Rough figures, taken from calculations and perturbed at random.

Question: For As hopping between interstitial positions in monoclinic Ga$_{2}$O$_{3}$ (C2/m, monoclinic, β-phase, q = +3), what is the migration barrier (along [0 1 0]) in approximate DFT (r2SCAN)? Answer: about 0.69 eV.
Property: migration barrier (along [0 0 1]); system: vacancy-mediated Al diffusion on the Hf sublattice in orthorhombic HfO$_{2}$ (Pca2$_{1}$, orthorhombic, polar orthorhombic, q = -5) (remark: The guest and the vacancy have formal charges of one sign, so they may repel, and be kept together only by the definition); approximate DFT (r2SCAN) value: 2.07 eV.
Property: migration barrier (within the (0 0 1) plane); system: F migration by the interstitial mechanism in MoS2 (P63/mmc, bulk 2H, charge -1) (remark: r2SCAN's barrier changed by -0.11 eV from the smaller supercell to the larger, so it may not be converged in the cell's size); approximate DFT (r2SCAN) value: about 0.1 eV.
At the approximate DFT (r2SCAN) level, the migration barrier (along [0 0 1]) for Cl hopping between interstitial positions in tetragonal TiO$_{2}$ (P4$_{2}$/mnm, tetragonal, rutile, q = +1) is about 1.18 eV.
System: vacancy-mediated Zr diffusion on the Hf sublattice in orthorhombic HfO$_{2}$ (Pca2$_{1}$, orthorhombic, polar orthorhombic, q = -4) (remark: The r2SCAN search in 96 sites also met a path whose top is at only about 2.3 eV); functional: approximate hybrid DFT (HSE06); migration barrier (within the (0 1 0) plane): about 2.9 eV.
The approximate hybrid DFT (HSE06) prediction for the migration barrier (in all three dimensions) of Sb hopping between interstitial positions in cubic Si (Fd$\bar{3}$m, cubic, diamond-cubic, q = +1) (remark: In r2SCAN a form with the displaced host atom further from the guest, or the host further rearranged, lies up to 0.3 eV below the lowest compact form) is about 1.01 eV.
Approximate DFT (r2SCAN) puts the migration barrier (within the (0 0 1) plane) for Na hopping between interstitial positions in hexagonal AlN (P6$_{3}$mc, hexagonal, wurtzite, q = +1) (remark: r2SCAN's barrier changed by +0.40 eV from the smaller supercell to the larger, so it may not be converged in the cell's size) at about 1.3 eV.
For the migration barrier (within the (0 0 1) plane) for P hopping between interstitial positions in hexagonal WSe$_{2}$ (P6$_{3}$/mmc, hexagonal, bulk 2H, q = 0, unpaired electrons: 1), the approximate hybrid DFT (HSE06) value is 1.93 eV.
Approximate hybrid DFT (HSE06) | K hopping between interstitial positions in rhombohedral YOF (R$\bar{3}$m, rhombohedral, rhombohedral, q = +1) | migration barrier (within the (0 0 1) plane) | 2.60 eV
The table lists the approximate hybrid DFT (HSE06) migration barrier (within the (0 0 1) plane) for vacancy-mediated P diffusion on the N sublattice in hexagonal AlN (P6$_{3}$mc, hexagonal, wurtzite, q = +1) as 4.97 eV.
Approximate hybrid DFT (HSE06) predicts the migration barrier (along [0 0 1]) for Cl hopping between interstitial positions in trigonal GeO$_{2}$ (P3$_{1}$21, trigonal, α-quartz, q = +1) to be 0.33 eV.
For the migration barrier (within the (0 0 1) plane) of Zn migration by the interstitial mechanism in AlN (P63mc, wurtzite, charge 0), approximate hybrid DFT (HSE06) yields 0.29 eV.
The approximate DFT (r2SCAN) number for the migration barrier (along [0 0 1]) of Ti hopping between interstitial positions in tetragonal HfSiO$_{4}$ (I4$_{1}$/amd, tetragonal, zircon-type, q = +4) (remark: r2SCAN's barrier changed by +0.55 eV from the smaller supercell to the larger, so it may not be converged in the cell's size) is about 1.35 eV.
